Predictions of a model fitted to DFT:

ML-DFT-r2SCAN run on tellurium in ruthenium at 900 K finished: free energy change per solute atom on segregation from the bulk to grain boundaries = -0.99 eV
ML-DFT-r2SCAN run on magnesium in tungsten at 850 K finished: free energy change per solute atom on segregation from the bulk to grain boundaries = -0.73 eV